Machine-learning estimates, not calculations

With surrogate r²SCAN+rVV10, we obtain for BaPd(010) (Cmcm) deposited on LaZn$_{5}$(0001) (P6/mmm) a work of separation (WoS) of 1.59 J m-2.
Calculations on Pnma MoGe2(101) on P-3m1 TiTe2(0001) with surrogate r²SCAN+rVV10 yield a work of separation (WoS) of 0.93 J m-2.
With surrogate r²SCAN+rVV10, we obtain for TiB$_{2}$(10-12) (P6/mmm) deposited on Ti$_{5}$Si$_{4}$(101) (P4$_{1}$2$_{1}$2) a work of separation (WoS) of 4.02 J m-2.
Calculations on In(001) (I4/mmm) deposited on ZrTe$_{3}$(10-1) (P2$_{1}$/m) with surrogate r²SCAN+rVV10 yield a work of separation (WoS) of 0.73 J m-2.
With surrogate r²SCAN+rVV10, we obtain for SrTl(110) (Pm-3m) deposited on CuI(110) (F-43m) (remark: this method failed a lab check: work of separation) a work of separation (WoS) of 1.1 J m-2.
With surrogate r²SCAN+rVV10, we obtain for Nb$_{5}$Si$_{3}$(110) (I4/mcm) deposited on ZnV$_{2}$O$_{6}$(201) (C2/m) (remark: this method failed a lab check: work of separation) a work of separation (WoS) of 2.97 J m-2.
With surrogate r²SCAN+rVV10, we obtain for CoGa(110) (Pm-3m) deposited on TiSe$_{2}$(0001) (P-3m1) a work of separation (WoS) of 0.73 J m-2.
With surrogate r²SCAN+rVV10, we obtain for Co$_{2}$AlSi$_{2}$(0001) (P-3m1) deposited on NiAl(111) (Pm-3m) a work of separation (WoS) of 4.64 J m-2.
With surrogate r²SCAN+rVV10, we obtain for Pt(100) (Fm-3m) deposited on NiSi(001) (Pnma) a work of separation (WoS) of 4.87 J m-2.
Calculations on Pd$_{5}$B$_{2}$(100) (C2/c) deposited on Fe$_{3}$Si(110) (Fm-3m) with surrogate r²SCAN+rVV10 yield a work of separation (WoS) of 3.45 J m-2.
Calculations on TbMg(110) (Pm-3m) deposited on PbS(110) (Fm-3m) with surrogate r²SCAN+rVV10 (remark: this method failed a lab check: work of separation) yield a work of separation (WoS) of 1.88 J m-2.
Calculations on Ru(10-10) (P6$_{3}$/mmc) deposited on KLaO$_{2}$(0001) (R-3m) with surrogate r²SCAN+rVV10 (remark: this method failed a lab check: work of separation) yield a work of separation (WoS) of 0.64 J m-2.
Calculations on NdPt$_{2}$(110) (Fd-3m) deposited on HfMo$_{2}$(110) (Fd-3m) with surrogate r²SCAN+rVV10 yield a work of separation (WoS) of 4.77 J m-2.
Calculations on Ru$_{5}$Si$_{3}$(010) (Pbam) deposited on Ni$_{3}$S$_{2}$(10-11) (R32) with surrogate r²SCAN+rVV10 yield a work of separation (WoS) of 2.43 J m-2.
With surrogate r²SCAN+rVV10, we obtain for NdSe(100) (Fm-3m) deposited on GaS(0001) (P6$_{3}$/mmc) (remark: this method failed a lab check: work of separation) a work of separation (WoS) of 0.58 J m-2.
Calculations on PaAs(100) (Fm-3m) deposited on ZnSb$_{2}$O$_{6}$(100) (P4$_{2}$/mnm) with surrogate r²SCAN+rVV10 (remark: this method failed a lab check: work of separation) yield a work of separation (WoS) of 4.09 J m-2.
Calculations on NbAs(001) (I4$_{1}$md) deposited on V$_{6}$Si$_{5}$(010) (Ibam) with surrogate r²SCAN+rVV10 yield a work of separation (WoS) of 4.53 J m-2.
With surrogate r²SCAN+rVV10, we obtain for CoSi$_{2}$(111) (Fm-3m) deposited on HoRh(100) (Pm-3m) a work of separation (WoS) of 4.32 J m-2.
With surrogate r²SCAN+rVV10, we obtain for I41/amd WB(112) on I-4 Ni3P(100) a work of separation (WoS) of 4.56 J m-2.
Calculations on SrPd$_{2}$(100) (Fd-3m) deposited on YAg(100) (Pm-3m) with surrogate r²SCAN+rVV10 yield a work of separation (WoS) of 2.79 J m-2.
Calculations on Mg(10-10) (P6$_{3}$/mmc) deposited on Sc$_{2}$C(01-11) (P-3m1) with surrogate r²SCAN+rVV10 yield a work of separation (WoS) of 1.61 J m-2.
Calculations on PdCu$_{3}$(110) (Pm-3m) deposited on SnO$_{2}$(101) (P4$_{2}$/mnm) with surrogate r²SCAN+rVV10 (remark: this method failed a lab check: work of separation) yield a work of separation (WoS) of 1.89 J m-2.
Calculations on MnPd(101) (P4/mmm) deposited on Ca$_{2}$Si(001) (Pnma) with surrogate r²SCAN+rVV10 (remark: this method failed a lab check: work of separation) yield a work of separation (WoS) of 2.22 J m-2.
Calculations on VTc(111) (Pm-3m) deposited on NaInSe$_{2}$(10-11) (R-3m) with surrogate r²SCAN+rVV10 (remark: this method failed a lab check: work of separation) yield a work of separation (WoS) of 2.24 J m-2.